Estimated by a model fitted to DFT

crystal & symmetry & case & functional & result \\
\hline
monoclinic ZrO2 & P21/c & Li–P complex (Li_i–P_Zr) & ML-hybrid DFT (HSE06) & pairing energy (Fermi energy at mid-gap, energy released on pairing) 0.53 eV \\
diamond cubic Si & Fd-3m & S on Si's site next to Ti on Si's site & ML-predicted hybrid DFT (HSE06) & pairing energy (S_Si^{0} + Ti_Si^{0} -> (S_Si-Ti_Si)^{0}, energy released on pairing) 0.96 eV \\